Estimated by a model fitted to DFT

β-Ga2O3, In substituting for Ga next to a W atom occupying a Ga site by ML-estimated HSE06 -> binding energy of the pair in charge state +1 -0.02 eV
diamond cubic Si [Fd-3m], nearest-neighbor pair of Pt in place of one Si atom and a Pd atom occupying a Si site by ML-HSE06 (remark: shallow levels aren't counted) -> ε(+2/+1) above the valence band maximum 0.06 eV
wurtzite GaN [P63mc], Li replacing a Ga atom next to interstitial C by estimated HSE06 -> binding energy (positive if they attract) (Li_Ga(-1) + C_i(+1) → Li_Ga–C_i(0)) 3.59 eV
Ge [Fd-3m], Ti_int, q = +4, diamond-cubic by ML-HSE06 -> migration barrier 1.27 eV
baddeleyite (ZrO2), complex of substitutional Al on the Zr sublattice and Fe substituting for Zr by estimated HSE06 -> binding energy (positive if they attract) (Al_Zr(-1) + Fe_Zr(-2) → Al_Zr–Fe_Zr(-3)) -0.13 eV
wurtzite BeO [P63mc], Ge_Be-V_Be pair by ML-HSE06 -> binding energy (positive if they attract) (Fermi level at the conduction band's bottom) -1.41 eV
fluorite CaF2, interstitial Co complexed with interstitial vanadium by ML-HSE06 -> pairing energy for Co_i•• + vanadium_i•• -> (Co_i–vanadium_i)•••• (positive = bound) -1.31 eV
zinc-blende AlAs, nearest-neighbor pair of the As vacancy and P at an Al site by estimated HSE06 -> binding energy associated with P_Al(+1) + v_As(+1) → P_Al–v_As(+2) 0.82 eV
2H-AlN, nearest-neighbor pair of a Sr atom occupying an Al site and P replacing an Al atom by ML-estimated HSE06 (remark: shallow levels aren't counted) -> -1/-3 level, VBM-referenced 5.36 eV
monoclinic HfO2 [P21/c], substitutional titanium on the hafnium sublattice beside substitutional arsenic on the oxygen sublattice by surrogate HSE06 -> binding energy (positive if they attract) (As_O(-1) + Ti_Hf(-2) → As_O–Ti_Hf(-3)) -0.13 eV
InGaZnO4 [P2/m], Ca migration by the interstitial mechanism, ordered crystalline, charge +2 by estimated HSE06 -> diffusion barrier 1.1 eV
ceria (CeO2) [Fm-3m], first-neighbour pair formed by the Nb_Ce substitutional defect and interstitial H by ML-estimated HSE06 (remark: shallow levels aren't counted) -> +1/0 thermodynamic level (from VBM) 3.12 eV
2H-WS2, Ga on W's site next to interstitial K by ML-estimated HSE06 (remark: shallow levels aren't counted) -> transition level above valence band (0/-1) 0.21 eV
ZnTe [F-43m], Y migration by the interstitial mechanism, zinc-blende, charge +3 by ML-estimated HSE06 -> activation energy for migration 1.34 eV
Hf0.5Zr0.5O2 in hafnia's polar orthorhombic form, with Hf and Zr in alternate (001) planes, one Ta atom in place of a host Zr atom immediately neighbouring the Na_Zr substitutional defect by estimated HSE06 -> binding energy of the neutral pair 4.15 eV
rutile GeO2 [P42/mnm], Ba_Ge-Cr_i pair by ML-estimated HSE06 -> binding energy of the complex formed via Ba_Ge(-1) + Cr_i(+2) → Ba_Ge–Cr_i(+1) 2.78 eV
TaC [Fm-3m], Re_Ta–V_Ta pair, rock-salt by ML-r2SCAN -> migration barrier 4.91 eV
hexagonal La2O3, interstitially diffusing Co in charge state +2 by estimated HSE06 -> migration barrier 1.04 eV
α-Al2O3 [R-3c], complex of arsenic replacing an aluminum atom and copper on the aluminum site by estimated HSE06 -> binding energy (positive if they attract) (Fermi level at the conduction band's bottom) -1.06 eV
MgO [Fm-3m], As substituting for Mg paired with Be on the Mg site by ML-estimated HSE06 -> fixed-charge binding energy (q = -1) 0.9 eV
In2O3 [Ia-3], Al_i with charge +1, bixbyite by estimated r2SCAN -> migration barrier 1.43 eV
zircon (ZrSiO4), complex of Sb replacing a Zr atom and a H interstitial by ML-predicted HSE06 (remark: shallow levels aren't counted) -> ε(0/-2) measured down from the conduction band edge 1.21 eV
cubic CdTe, B in place of one Cd atom paired with In on the Cd site by ML-estimated HSE06 -> pair binding energy (B_Cd(+1) + In_Cd(+1) → B_Cd–In_Cd(+2)) -0.16 eV
Cu2O [Pn-3m], interstitial Al atom, q = +1, cuprite by ML-estimated HSE06 -> migration barrier 0.97 eV
tetragonal SrTiO3 [I4/mcm], N on O's site next to Zr on Sr's site by surrogate HSE06 -> binding energy in the neutral charge state 2.08 eV
wurtzite ZnO [P63mc], complex of Na substituting for Zn and Ta in place of one Zn atom by estimated HSE06 (remark: shallow levels aren't counted) -> thermodynamic charge transition level (+2/+1) from the valence band 2.17 eV
zinc-blende GaAs [F-43m], Cu on Ga's site next to interstitial Mn by ML-HSE06 (remark: shallow levels aren't counted) -> 0/-1 thermodynamic level (from VBM) 0.87 eV
bixbyite Y2O3, Mg on Y's site next to Zr on Y's site by surrogate HSE06 -> association energy for Mg_Y(-1) + Zr_Y(-1) → Mg_Y–Zr_Y(-2) -0.08 eV
zinc-blende BAs, C replacing a B atom next to O on the As site by estimated HSE06 -> neutral binding energy 1.97 eV
rutile SnO2 [P42/mnm], As on O's site next to a vacancy of O by estimated HSE06 (remark: shallow levels aren't counted) -> depth of the +7/+5 level below the CBM 2.5 eV
2H-MoS2 [P63/mmc], complex of F substituting for S and a La_Mo substitution by ML-predicted HSE06 -> binding energy (attraction positive) for F_S(0) + La_Mo(-1) → F_S–La_Mo(-1) 1.13 eV
4H-SiC [P63mc], nearest-neighbour configuration of Zn substituting for Si and the Al-on-Si substitution by ML-HSE06 -> binding energy evaluated at the valence band's top 0.23 eV